This document contains no calculations or measurements, only machine-learned estimates of what each named method would give. Some random noise has been added.

Note on the nearest-neighbour configuration of substitutional Ru on the Si site and the Mo_Si substitutional defect in silicon (remark: all defects neutral): defect-defect binding energy with ML-estimated HSE06 is 1.27 eV.
ML-estimated HSE06 | a monovacancy with one Sn and two Be substituted in its first shell in silicon | overall cluster binding energy (all species neutral, positive when more stable than the fully separated parts) | 4.29 eV
The neutral-pair binding energy (positive when the pair is more stable than its separate neutral parts) obtained with ML-estimated HSE06 for the first-neighbour pair formed by an extra Sc atom between lattice sites and substitutional Ga on the Si site in SiGe is about 2.2 eV.
Within the ML-estimated HSE06 approximation, the binding energy (cost of moving the two defects far apart, all species neutral) for the 1NN complex of substitutional Zn on the Si site with one Zn atom in place of a host Si atom in silicon takes the value 1.59 eV.
The predicted pair binding energy (energy of the isolated neutral defects minus that of the neutral pair) for the Au interstitial taken up by an empty Cd lattice site in CdTe, using ML-estimated HSE06, is 1.6 eV.
This section concerns an extra Cu atom between lattice sites attached to a vacant site bordered by three B in substitutional positions in Ge (Fd-3m), whose neutral-interstitial binding energy in ML-estimated HSE06 is about 2.6 eV.
Question: For the nearest-neighbour configuration of Sn on a host lattice site and an interstitial Ru atom in diamond, what is the binding energy (separated minus paired, all defects neutral) in ML-estimated HSE06? Answer: about 0.7 eV.
System: Si on the Hf sublattice and Ba on the Zr sublattice in adjacent positions in the HfZrO4 lattice; functional: ML-estimated HSE06; pair stabilization energy (energy saved by combining two neutral defects into a neutral complex): about 0.9 eV.
